Inset: H4Ta0.2C0.8N2O; ML-estimated incompressibility = 13.7 GPa.
As for IrPbO3 [Pnma], its ML-estimated modulus of compression is 241 GPa.
So the ML-estimated bulk modulus of Sc₂BaSm₂O₇ (I4/mmm) is 158 GPa.